Machine-learning estimates, not calculations

tetragonal lead chlorofluoride (001) covered by cubic PtSn₂(111) by surrogate r2SCAN+rVV10 (remark: this method failed a lab check: work of separation) → work of separation 0.3 J/m²
tetragonal barium peroxide (001) covered by orthorhombic Gd₃NbO₇(010) by surrogate r2SCAN+rVV10 → work of separation 0.7 J/m²
P6/mmm CoSn(0001) on I4/mmm SrGa4(112) by surrogate r2SCAN+rVV10 → work of separation 2.4 J/m²
hexagonal SrPd₅(10-10) covered by cubic TiW(100) [bcc (100)] by surrogate r2SCAN+rVV10 → work of separation 4.8 J/m²
monoclinic niobium pentoxide (111) covered by α-Co₂Si(100) by surrogate r2SCAN+rVV10 (remark: this method failed a lab check: work of separation) → work of separation 2.2 J/m²
cubic silver hexafluoroantimonate (100) covered by cubic calcium selenide (100) by surrogate r2SCAN+rVV10 → work of separation 0.8 J/m²
monoclinic hafnium triselenide (001) covered by cubic scandium monoselenide (100) by surrogate r2SCAN+rVV10 (remark: this method failed a lab check: work of separation) → work of separation 1.2 J/m²
cubic lead fluoride (111) covered by ζ-Fe2N-type ditungsten carbide (101) by surrogate r2SCAN+rVV10 (remark: this method failed a lab check: work of separation) → work of separation 1.5 J/m²